These calculated values have been blurred a little, so none is exact.

Turning to a nearest-neighbor Mg$_\text{Al}$–Hf$_\text{Al}$ pair in rhombohedral AlLaO$_3$, the approximate r²SCAN lowest energy found at a separation of 5.37 Å relative to the nearest-neighbor pair (charge state 0) amounts to -0.1 eV.
With the approximate HSE06+SOC functional, the valence band offset of InP with respect to MgSe for the junction between InP and MgSe on a (110) MgSe substrate works out to 1.7 eV.
The approximate r²SCAN number for the migration energy for two-dimensional diffusion in the (0 0 1) plane of Al diffusing interstitially in 4H-SiC (charge state +1) is about 1.42 eV.
The predicted valence band offset of ZrCl$_2$ with respect to GeO$_2$ for the rhombohedral ZrCl$_2$ (0001)/tetragonal GeO$_2$ (100) interface, using approximate r²SCAN+rVV10 with HSE06 band edges, is about 3.43 eV.
Note on the junction between CaZrO$_3$ and K$_{0.5}$Ag$_{0.5}$TaO$_3$ on a (001) KTaO$_3$ substrate (remark: this method failed a lab check: barrier for electrons): conduction band offset of K$_{0.5}$Ag$_{0.5}$TaO$_3$ with respect to CaZrO$_3$ with approximate dielectric-dependent hybrid+SOC is about -1.9 eV.
Based on approximate r²SCAN+rVV10 with HSE06 band edges, the valence band offset of AgInO$_2$ with respect to InSb for the rhombohedral AgInO$_2$ (01-12)/cubic InSb (100) interface is estimated at -2.04 eV.
Using approximate HSE, we find that the transition level ε(0/-1) measured down from the CBM for a nearest-neighbor Sc$_\text{Si}$–B$_\text{Si}$ pair in 4H-SiC (P6$_3$mc) is about 2.57 eV.
The transition level ε(+3/+2) measured from the VBM for a nearest-neighbor N$_\text{O}$–Al$_\text{Si}$ pair in hafnon (HfSiO$_4$) (remark: the host may rearrange around Al_Si–N_O(+2)), according to approximate HSE, is 2.3 eV.
We consider Mg on Hf's site next to Sc on Hf's site in HfO2 (Pca21) (remark: the host may rearrange around Mg_Hf(0)), for which the approximate r²SCAN pairing energy for Mg$_\text{Hf}^{×}$ + Sc$_\text{Hf}$′ -> (Mg$_\text{Hf}$-Sc$_\text{Hf}$)′ (> 0 is attractive) is 0.87 eV.
The approximate r²SCAN number for the change in the band discontinuities ΔE$_v$ and ΔE$_c$ (AlAs minus GaAs) of H_i at the AlAs/GaAs(001) heterointerface (1.56 × 10¹⁴ atoms per square centimeter) (remark: a nearly equal site gives another shift) is -0.10 eV.
The short answer is that the approximate HSE pairing energy for F$_\text{O}^{×}$ + N$_\text{O}$′ -> (F$_\text{O}$-N$_\text{O}$)′ (> 0 is attractive) for F on O's site next to N on O's site in HfZrO4 (Pc, an ordered alloy) is 0.2 eV.
Approximate HSE | a nearest-neighbor Y$_\text{Hf}$–F$_\text{O}$ pair in monoclinic HfO$_2$ (P2$_1$/c) | pairing energy for neutral pair from neutral constituents (> 0 is attractive) | about 5.76 eV
For the interface of InAs on GaSb(001), approximate r²SCAN gives the valence band offset of InAs with respect to GaSb as about -0.56 eV.
We report the approximate r²SCAN pairing energy for Si$_\text{N}$′ + Si$_\text{N}$′ -> (Si$_\text{N}$-Si$_\text{N}$)′′ (> 0 is attractive) for Si on N's site next to Si on N's site in β-Si3N4 (P63/m) as 0.4 eV.
The valence band offset of ZrNI with respect to InSe that approximate r²SCAN+rVV10 with HSE06 band edges assigns to InSe on ZrNI (remark: this method failed a lab check: barrier for holes) is about 1.20 eV.
Approximate r²SCAN | a nearest-neighbor C$_\text{O}$–C$_\text{O}$ pair in α-Al$_2$O$_3$ (R-3c) (remark: C_O–C_O(-4) may not be converged; a level of C_O–C_O may be missing) | pairing energy for C$_\text{O}$′′ + C$_\text{O}$′′ -> (C$_\text{O}$-C$_\text{O}$)′′′′ (> 0 is attractive) | about -0.10 eV
